Estimates for ideal, clean interfaces

## Fm-3m Na2Te(110) on C2/m BaBiO3(010)
ML-r2SCAN+rVV10 results
interface separation energy: 0.78 J/m²

## C2/c Cu6Sn5(001) on Cmcm ZrSi(010)
ML-r2SCAN+rVV10 results
interface separation energy: 2.11 J/m²

## W5Si3 (110) on top of RuSi (100)
ML-r2SCAN+rVV10 results
remark: this method failed a lab check: work of separation
interface separation energy: 4.25 J/m²

## Ni2B (101) on top of Ti (0001)
ML-r2SCAN+rVV10 results
interface separation energy: 5.34 J/m²

## Mo3Ge (111) on top of W2C (101)
ML-r2SCAN+rVV10 results
interface separation energy: 5.24 J/m²

## Cu (111) in contact with GaPO4 (01−12) (berlinite type)
ML-r2SCAN+rVV10 results
remark: this method failed a lab check: a work of adhesion's change between two substrates
work of interfacial separation per unit area: 0.88 J/m²

## Po (100) on top of MoSi2 (001)
ML-r2SCAN+rVV10 results
interface separation energy: 1.73 J/m²

## Cu (100) on top of RuGa2 (111)
ML-r2SCAN+rVV10 results
remark: this method failed a lab check: work of separation
interface separation energy: 2.86 J/m²